{"compound": "BeGaAsTe", "space_group": "Pmn21", "method": "ML-HSE06 hybrid DFT", "estimated electronic band gap [eV]": 1.91}
{"compound": "CsGdCdS3", "space_group": "Cmcm", "method": "ML-HSE06 hybrid DFT", "estimated electronic band gap [eV]": 3.69}
{"compound": "Be3Si4B24C4", "space_group": "C2", "method": "ML-HSE06 hybrid DFT", "estimated electronic band gap [eV]": 2.06}
{"compound": "C4H6N4Zr3P2", "space_group": "Pm", "method": "ML-HSE06 hybrid DFT", "estimated electronic band gap [eV]": 1.90}
{"compound": "Sr2BiNSe", "space_group": "P4/mmm", "method": "ML-HSE06 hybrid DFT", "estimated electronic band gap [eV]": 0.00}
{"compound": "C9H7CsO7", "space_group": "P-1", "method": "ML-HSE06 hybrid DFT", "estimated electronic band gap [eV]": 4.79}
{"compound": "LiYMo6S8", "space_group": "P3_1", "method": "ML-DD-r2SCANH with spin-orbit coupling", "estimated electronic band gap [eV]": 1.77}
{"compound": "Ag2HgZrSe4", "space_group": "I-42m", "method": "ML-HSE06 hybrid DFT", "estimated electronic band gap [eV]": 1.36}
{"compound": "CsPb3Br7", "space_group": "C2/m", "method": "ML-HSE06 hybrid DFT", "estimated electronic band gap [eV]": 3.44}
{"compound": "AuRhH6", "space_group": "R-3m", "method": "ML-HSE06 hybrid DFT", "estimated electronic band gap [eV]": 1.59}
{"compound": "Cs2NaBP2", "space_group": "C2/m", "method": "ML-HSE06 hybrid DFT", "estimated electronic band gap [eV]": 2.53}
{"compound": "Ga2Fe8Co3CuSiRu", "space_group": "F-43m", "method": "ML-HSE06 hybrid DFT", "estimated electronic band gap [eV]": 0.00}
{"compound": "Cs2CuO2", "space_group": "I4/mmm", "method": "ML-HSE06 hybrid DFT", "estimated electronic band gap [eV]": 2.18}
{"compound": "Mg3Se4", "space_group": "P2_12_12", "method": "ML-DD-r2SCANH with spin-orbit coupling", "estimated electronic band gap [eV]": 2.83}
{"compound": "Gd8Al7BO24", "space_group": "P-1", "method": "ML-HSE06 hybrid DFT", "estimated electronic band gap [eV]": 6.32}
{"compound": "Sb2Pd3PtO8", "space_group": "Imm2", "method": "ML-HSE06 hybrid DFT", "estimated electronic band gap [eV]": 0.04}